{"compound": "Sc3Pt7P4", "space_group": "C2/m", "method": "ML-r2SCAN meta-GGA", "remark": "probably metallic, and in good metals electrons carry most of the heat", "κ_min [W/mK]": 0.77}
{"compound": "In₇Sr₂Zn", "space_group": "P4̄m2", "method": "ML-r2SCAN meta-GGA", "N(EF) [per eV per atom]": 0.23}
{"compound": "Ag₈Cr₃₂N₁₆NiSi₇", "space_group": "Pmmm", "method": "ML-r2SCAN meta-GGA", "mean sound velocity vm [km/s]": 4.2}
{"compound": "P63mc CdSe(10-10) on C2/c CaAl4O7(100)", "method": "ML-r2SCAN+rVV10", "closest atomic contact across the interface [angstrom]": 2.2}
{"compound": "Hf4SnSiC2", "space_group": "P-6m2", "method": "ML-r2SCAN meta-GGA", "ħω_p (max) [eV]": 5.2}
{"compound": "Cu₂F₈Zr", "space_group": "I222", "method": "ML-r2SCAN shifted to the HSE06 gap", "optical anisotropy Δn (589 nm)": 0.06}
{"compound": "Ir₂Se₃Sn₃", "space_group": "R3̄", "method": "ML-r2SCAN+rVV10 shifted to the HSE06 gap", "lowest photon energy with direct absorption coefficient α_dir ≥ 10 μm⁻¹ [eV]": 2.1}
{"compound": "MnO₆TiZr", "space_group": "P4₂nm", "method": "ML-r2SCAN+U", "energy difference from the first conduction band to the next with the same spin [eV]": 0.1}
{"compound": "Ag₂Ga₂Se₃Te", "space_group": "C2", "method": "ML-r2SCAN+rVV10", "mean sound velocity vm [km/s]": 1.9}
{"compound": "Fe₂Pt₄S₃Se", "space_group": "Cm", "method": "ML-r2SCAN meta-GGA", "magnetisation μ0M [T]": 0.00}
{"compound": "Ni4Ir9Pd8Pt3", "space_group": "P2/m", "method": "ML-r2SCAN meta-GGA", "mass per unit volume [g/cm^3]": 17}
{"compound": "Ba₅FSn₃", "space_group": "I4/mcm", "method": "ML-r2SCAN meta-GGA", "elastic stiffness constant C11 [GPa]": 49}